ML-DFT (r2SCAN) predicts that tetragonal Mn$_3$O in P4mm has a volume of 12.7 Å³ per atom.

ML-DFT (r2SCAN) gives tetragonal Ca$_2$Zn$_3$InAl$_4$ in P$\bar{4}$m2 a colour CIELAB (L*) of 81.0.

ML-r²SCAN with HSE06 band edges predicts that a N$_\text{O}$ center in triclinic HfZr$_3$O$_8$ in P1 (defect formation energy minimized over growth conditions) (remark: further charges may be stable) has a formation energy with Fermi level at valence band top (charge +1) of 0.36 eV.

ML-DFT (r2SCAN) gives tetragonal CuLaBa in I4mm a reflectance (450 nm) of 46.9 %.